Surrogate-model predictions for materials that may not exist.

[ML-r²SCAN] tetragonal NbW4Cr3 (P4/mmm): real permittivity ε′ at 633 nm = 2.0
[ML-r²SCAN] tetragonal TbPd2P2 (I4/mmm): real permittivity ε′ at 633 nm = 2.0
[ML-r²SCAN] tetragonal Mg2RhNi2Zn5 (P4/mbm): real permittivity ε′ at 633 nm = -5.0
[ML-r2SCAN+rVV10] tetragonal SiBi7Sb2Au7 (I4/mmm): real permittivity ε′ at 633 nm = -23.7
[ML-r²SCAN] orthorhombic Ba3Mg2GeSi (Imm2): real permittivity ε′ at 633 nm = 6.7
[ML-r²SCAN] trigonal Y8Mn4Al16Cu9Ni3 (P-3): real permittivity ε′ at 633 nm = -2.1
[ML-r²SCAN] trigonal Mg7Tb2 (P-31m): real permittivity ε′ at 633 nm = -12.9
[ML-r²SCAN] orthorhombic Sr2Au2Hf (Ibam): real permittivity ε′ at 633 nm = -3.5
[ML-r²SCAN] tetragonal MgZr2Rh3 (P4/mmm): real permittivity ε′ at 633 nm = -0.4
[ML-r²SCAN] Sc3Ni2Ag3 (P-62m): real permittivity ε′ at 633 nm = -3.6
[ML-r²SCAN] tetragonal Sr2LaMg (P4mm): real permittivity ε′ at 633 nm = -7.9
[ML-r²SCAN] tetragonal Sr6CeTh3Os8Pd2 (I-4m2): real permittivity ε′ at 633 nm = 1.0
[ML-r²SCAN] hexagonal Ba2Rh3Ga (P63/mmc): real permittivity ε′ at 633 nm = 0.8
[ML-r²SCAN] orthorhombic SrPtZn2Si (Immm): real permittivity ε′ at 633 nm = -6.8
[ML-r²SCAN] orthorhombic Y2Rh2Ru (Immm): real permittivity ε′ at 633 nm = 0.9
[ML-r²SCAN] SrAu2 (Imma): real permittivity ε′ at 633 nm = 0.9